- amorphous Al57Li32Na11 oxide: ML-r²SCAN with HSE06's shift (remark: a learned potential made the glass; this method failed a lab check) estimated E_g (Tauc) 5.3 eV
- amorphous Si-doped P2O5 (21 cation % Si): ML-r²SCAN with HSE06's shift (remark: a learned potential made the glass; this method failed a lab check) estimated E_g (Tauc) 7.4 eV
- amorphous Si34.5Ge1.8O45.9N17.8: ML-r²SCAN with HSE06's shift (remark: a learned potential made the glass; this method failed a lab check) estimated E_g (Tauc) 5.1 eV
- amorphous Ge49Mo37Cu14 oxide: ML-r²SCAN with HSE06's shift (remark: a learned potential made the glass; this method failed a lab check) estimated E_g (Tauc) 4.1 eV
- amorphous germanium-selenium-sulfur (21 at.% Ge, 71 at.% Se and 8 at.% S): ML-r²SCAN with HSE06's shift (remark: a learned potential made the glass; this method failed a lab check) estimated E_g (Tauc) 1.8 eV
- amorphous Si-P-Al-O (cation ratio Si:P:Al = 46:31:23): ML-r²SCAN with HSE06's shift (remark: a learned potential made the glass; this method failed a lab check) estimated E_g (Tauc) 7.4 eV
- amorphous Ge-W-Ca-O (cation ratio Ge:W:Ca = 74:22:4): ML-r²SCAN with HSE06's shift (remark: a learned potential made the glass; this method failed a lab check) estimated E_g (Tauc) 4.5 eV
- amorphous Si-In-O (cation ratio Si:In = 51:49): ML-r²SCAN with HSE06's shift (remark: a learned potential made the glass; this method failed a lab check) estimated E_g (Tauc) 3.6 eV
- amorphous germanium-antimony-tellurium-sulfur (14 at.% Ge, 8 at.% Sb, 36 at.% Te and 42 at.% S): ML-r²SCAN with HSE06's shift (remark: a learned potential made the glass; this method failed a lab check) estimated E_g (Tauc) 1.0 eV
- amorphous (Al0.55La0.45)2O3: ML-r²SCAN with HSE06's shift (remark: a learned potential made the glass; this method failed a lab check) estimated E_g (Tauc) 5.7 eV
- amorphous Y-Si-O (cation ratio Y:Si = 55:45): ML-r²SCAN with HSE06's shift (remark: a learned potential made the glass; this method failed a lab check) estimated E_g (Tauc) 6.2 eV
- amorphous Ge19As24Se46Te11: ML-r²SCAN with HSE06's shift (remark: a learned potential made the glass; this method failed a lab check) estimated E_g (Tauc) 1.3 eV